crystal, functional, remark, threshold shift [V]
"(Mo,P)O_x-inserted amorphous SiO₂/HfO₂ (inserted cations: 50% Mo, 50% P)", ML-DFT-r2SCAN, a learned potential made the glass; this method failed a lab check; the HfO2 is largely crystalline, -0.36
"(Nd,Zr)O_x-inserted amorphous SiO₂/HfO₂ (inserted cations: 75% Nd, 25% Zr)", ML-DFT-r2SCAN, a learned potential made the glass; this method failed a lab check; the HfO2 is largely crystalline, -0.46
"(Li,Ti)O_x-inserted amorphous SiO₂/HfO₂ (inserted cations: 50% Li, 50% Ti)", ML-DFT-r2SCAN, a learned potential made the glass; this method failed a lab check; the HfO2 is largely crystalline, -0.63
amorphous SiO2/HfO2 with an oxide layer of 75% Ca and 25% Mo, ML-DFT-r2SCAN, a learned potential made the glass; this method failed a lab check; the HfO2 is largely crystalline, -0.67
amorphous SiO2/HfO2 with an oxide layer of 50% Sr and 50% Ta, ML-DFT-r2SCAN, a learned potential made the glass; this method failed a lab check; the HfO2 is largely crystalline, -0.64
SnO_x-inserted amorphous SiO₂/HfO₂ at a cation dose of 3.6×10¹⁴ cm⁻², ML-DFT-r2SCAN, a learned potential made the glass; this method failed a lab check; the HfO2 is largely crystalline, -0.02
amorphous SiO2/HfO2 with an oxide layer of 50% Ac and 50% Pr, ML-DFT-r2SCAN, a learned potential made the glass; this method failed a lab check; the HfO2 is largely crystalline, -0.62
"(Ti,Lu)O_x-inserted amorphous SiO₂/HfO₂ (inserted cations: 75% Ti, 25% Lu)", ML-DFT-r2SCAN, a learned potential made the glass; this method failed a lab check; the HfO2 is largely crystalline, -0.06
a-SiO₂/a-HfO₂ heterostructure with a ternary oxide interlayer of 50 cation% Gd and 50 cation% Sm at a cation sheet density of 3.6×10¹⁴ cm⁻², ML-DFT-r2SCAN, a learned potential made the glass; this method failed a lab check; the HfO2 is largely crystalline, -0.48
"(Gd,Dy)O_x-inserted amorphous SiO₂/HfO₂ (inserted cations: 75% Gd, 25% Dy)", ML-DFT-r2SCAN, a learned potential made the glass; this method failed a lab check; the HfO2 is largely crystalline, -0.43
"amorphous SiO2/HfO2 with an oxide layer of In, at 3.6×10¹⁴ cations/cm²", ML-DFT-r2SCAN, a learned potential made the glass; this method failed a lab check; the HfO2 is largely crystalline, -0.17
amorphous SiO2/HfO2 with an oxide layer of 75% Be and 25% Te, ML-DFT-r2SCAN, a learned potential made the glass; this method failed a lab check; the HfO2 is largely crystalline, -0.11
amorphous SiO2/HfO2 with an oxide layer of 50% Sm and 50% V, ML-DFT-r2SCAN, a learned potential made the glass; this method failed a lab check; the HfO2 is largely crystalline, -0.29
amorphous SiO2/HfO2 with an oxide layer of 50% Sn and 50% Li, ML-DFT-r2SCAN, a learned potential made the glass; this method failed a lab check; the HfO2 is largely crystalline, -0.48
amorphous SiO2/HfO2 with an oxide layer of 50% B and 50% Sm, ML-DFT-r2SCAN, a learned potential made the glass; this method failed a lab check; the HfO2 is largely crystalline, -0.34
"(Sm,Ba)O_x-inserted amorphous SiO₂/HfO₂ (inserted cations: 75% Sm, 25% Ba)", ML-DFT-r2SCAN, a learned potential made the glass; this method failed a lab check; the HfO2 is largely crystalline, -0.79